These calculated values have been blurred a little, so none is exact.

System: the sulfur dopant replacing germanium at film site 2, next to 2 Ni and 3 Ge atoms, in sample 3 of an amorphous Ni0.50Ge0.50 contact to germanium; functional: approximate r2SCAN (VASP, relaxed); segregation energy E_seg from the bulk: about -1.95 eV.
For As for Si in plane 4 (site 1, with 4 Si as neighbours) at a contact of amorphous Ti0.50Si0.50 on Si, sample 11, the segregation energy E_seg from the bulk at the approximate HSE06 + SOC level of theory is 0.1 eV.
The approximate HSE06 + SOC prediction for the segregation energy E_seg from the bulk of substitutional Ga on Si site 1 (2 Ge and 2 Si neighbors) in layer 4 of the a-Ti0.62(Si,Ge)0.38/Si0.5Ge0.5 interface (sample 1) is -0.21 eV.
If you need the segregation energy E_seg from the bulk for Si-site Sn at the junction of amorphous Ti0.50Si0.50 with Si (sample no. 15, layer 2, site no. 4, local environment: 1 Ti, 4 Si), approximate HSE06 + SOC gives about -0.2 eV.
The segregation energy E_seg from the bulk that approximate HSE06 + SOC assigns to C for Ge in the film (site 3, with 5 Ti, 1 Ge and 1 Si as neighbours) at a contact of amorphous Ti0.50(Si,Ge)0.50 on Si0.5Ge0.5, sample 13 is about -1.58 eV.
If you need the segregation energy E_seg from the bulk for substitutional P on Si site 3 (4 Si neighbours) in plane 5 of the a-Ti0.50(Si,Ge)0.50/Si0.5Ge0.5 interface (wide sample 4), approximate r2SCAN (Ansatz, on VASP's structure) gives -0.8 eV.
Modelling As for Ge in plane 3 (site 2, with 3 Ge and 1 Si as neighbours) at a contact of amorphous Ni0.50(Si,Ge)0.50 on Si0.5Ge0.5, sample 3 with approximate r2SCAN (VASP, unrelaxed, k points: 4), one finds that the segregation energy E_seg from the bulk is about -0.6 eV.
The predicted segregation energy E_seg from the bulk for As_Si at the a-Ti0.33(Si,Ge)0.67/Si0.5Ge0.5 contact (sample 4, plane 1, site 3, neighbors: 2 Ti, 2 Ge, 2 Si), using approximate r2SCAN (VASP, relaxed, k points: 4), is about -0.22 eV.
The approximate r2SCAN (Ansatz, unrelaxed) value of the segregation energy E_seg from the bulk for sample 10 of the contact of amorphous Ti0.50Si0.50 on silicon with Si replaced by B at plane 2, site 2 (4 Si neighbours) is about -0.4 eV.
With the approximate r2SCAN (VASP, relaxed) functional, the segregation energy E_seg from the bulk for sample 1 of the contact of amorphous Ni0.50Si0.50 on silicon with Si replaced by B at plane 3, site 2 (4 Si neighbours) works out to about -0.08 eV.
For sample 3 of the contact of amorphous Ni0.50Si0.50 on silicon with Si replaced by C at plane 1, site 1 (4 Si neighbours), the segregation energy E_seg from the bulk expected from approximate HSE06 + SOC is about -0.44 eV.
In this work, the segregation energy E_seg from the bulk for sample 3 of the contact of amorphous Ni0.50Ge0.50 on germanium with Ge replaced by P at plane 3, site 1 (4 Ge neighbours) at the approximate HSE06 + SOC level is -0.7 eV.
Within approximate r2SCAN (VASP, relaxed, k points: 4), the segregation energy E_seg from the bulk for the amorphous Ti0.50(Si,Ge)0.50 contact to Si0.5Ge0.5 with Si replaced by B at film site 4 (sample 4, neighbouring atoms 3 Ti, 2 Ge and 2 Si) comes to -0.6 eV.
